Every entry in this file is a machine-learned estimate of what the listed functional would return, not a calculated or measured result. Some random noise has been added.

Question: For one Cl atom in an interstitial position held at a vacancy with one P on neighbouring lattice sites in Ge, what is the neutral-interstitial binding energy in ML-HSE06? Answer: 2.57 eV.
ML-r2SCAN puts the separation energy per unit area (after relaxation, impurity kept on the side that minimizes the energy) for the Bi(0001)/Ta-ended aluminium diboride-type TaB2(0001) stack with 1.1e15 S atoms per square centimetre between the layers (remark: not checked against measurements) at about 0.1 J/m².
ML-r2SCAN solute segregation energy (energy with the dopant at its preferred interface site less that with it in the semiconductor) for Ga on a host lattice site where Mo3Ge meets Ge(111) (remark: an idealized interface): about -0.7 eV.
ML-r2SCAN puts the separation energy per unit area (after relaxation, impurity kept on the side that minimizes the energy) for TiN(001) on MoB(112) (α-MoB structure) with F impurities at 1.0e15 cm⁻² between them (remark: not checked against measurements) at about 0.5 J/m2.
Turning to the HfGe/Si(001) heterointerface hosting a substitutional Te atom (remark: an idealized interface), the ML-r2SCAN segregation energy per dopant atom amounts to -2.0 eV.
Note that the ML-HSE06 pair dissociation energy (energy needed to split the neutral pair into isolated neutral defects) for the first-neighbour pair formed by a single Nb interstitial and Ni on a host lattice site in germanium is about 2.34 eV.
In this work, the solute segregation energy (energy with the dopant at its preferred interface site less that with it in the semiconductor) for substitutional Zn at the boundary between Si(110) and a film of LaGa2 (remark: an idealized interface) at the ML-r2SCAN level is -2.4 eV.
For reference, the ML-HSE06 incremental binding energy (separate cluster and interstitial minus the combined complex, all neutral) for the dopant-decorated vacancy Be2V in Si with an interstitial Au atom attached is 4.53 eV.
With ML-HSE06, the pair binding energy (neutral charge states, negative if unbound) for the nearest-neighbour configuration of a single Nb atom replacing Ge and interstitial C in SiGe is about 2.7 eV.
Within ML-r2SCAN+rVV10, the work of separation (relaxed separated slabs minus the joined interface, per unit area, with the impurity on its preferred side) for the Tl(0001)/ZrC(001) (rock salt structure) boundary decorated with a sheet density of 1.4e15 B atoms per cm² (remark: this method has passed no lab check, and failed one on pairs that react) comes to about 1.1 J/m2.
